W-Cu amorphous alloy (33 at.% Cu, balance W)
functional: ML-r2SCAN
remark: a learned potential made the glass
formation energy per atom (E_form): 0.44 eV atom⁻¹

amorphous tin hafnium indium oxide (Hf/(Sn+Hf+In) = 0.24, In/(Sn+Hf+In) = 0.12)
functional: ML-r2SCAN+rVV10
remark: a learned potential made the glass
formation energy per atom (E_form): -2.22 eV atom⁻¹

amorphous Si73H16C11 at 2.250 g/cm³
functional: ML-r2SCAN+rVV10
remark: a learned potential made the glass
formation energy per atom (E_form): 0.23 eV atom⁻¹

amorphous Ti46Nb33Bi21 oxide
functional: ML-r2SCAN+rVV10
remark: a learned potential made the glass
formation energy per atom (E_form): -2.81 eV atom⁻¹

amorphous Ge34Sb7Te38Se21
functional: ML-r2SCAN+rVV10
remark: a learned potential made the glass
formation energy per atom (E_form): -0.02 eV atom⁻¹

amorphous Fe76W24 oxide
functional: ML-r2SCAN+rVV10
remark: a learned potential made the glass
formation energy per atom (E_form): -2.10 eV atom⁻¹

amorphous indium germanium aluminum oxide (In0.77Ge0.12Al0.11O1.56)
functional: ML-r2SCAN+rVV10
remark: a learned potential made the glass
formation energy per atom (E_form): -1.93 eV atom⁻¹

amorphous H$_{0.32}$N$_{0.28}$Si$_{0.23}$C$_{0.17}$ (ρ = 2.621 g/cm³)
functional: ML-r2SCAN+rVV10
remark: a learned potential made the glass
formation energy per atom (E_form): -0.48 eV atom⁻¹

amorphous aluminum zirconium silicon titanium oxide (Zr/(Al+Zr+Si+Ti) = 0.38, Si/(Al+Zr+Si+Ti) = 0.14, Ti/(Al+Zr+Si+Ti) = 0.07)
functional: ML-r2SCAN+rVV10
remark: a learned potential made the glass
formation energy per atom (E_form): -3.35 eV atom⁻¹

amorphous hafnium strontium aluminum oxide (Sr/(Hf+Sr+Al) = 0.26, Al/(Hf+Sr+Al) = 0.07)
functional: ML-r2SCAN+rVV10
remark: a learned potential made the glass
formation energy per atom (E_form): -3.62 eV atom⁻¹

a-S-Ge-Se-In (27 at.% Ge, 21 at.% Se and 20 at.% In, balance S)
functional: ML-r2SCAN+rVV10
remark: a learned potential made the glass
formation energy per atom (E_form): -0.33 eV atom⁻¹

amorphous Si55Y28Al17 oxynitride with 15% N
functional: ML-r2SCAN+rVV10
remark: a learned potential made the glass
formation energy per atom (E_form): -2.96 eV atom⁻¹

a-Se-Ge-Te (24 at.% Ge and 9 at.% Te, balance Se)
functional: ML-r2SCAN+rVV10
remark: a learned potential made the glass
formation energy per atom (E_form): -0.12 eV atom⁻¹

amorphous La75W25
functional: ML-r2SCAN
remark: a learned potential made the glass
formation energy per atom (E_form): 0.22 eV atom⁻¹

amorphous hafnium zirconium barium oxide (Hf0.84Zr0.1Ba0.06O1.94)
functional: ML-r2SCAN+rVV10
remark: a learned potential made the glass
formation energy per atom (E_form): -3.72 eV atom⁻¹

a-Ge-Te-Sb-S (27 at.% Te, 20 at.% Sb and 14 at.% S, balance Ge)
functional: ML-r2SCAN+rVV10
remark: a learned potential made the glass
formation energy per atom (E_form): 0.03 eV atom⁻¹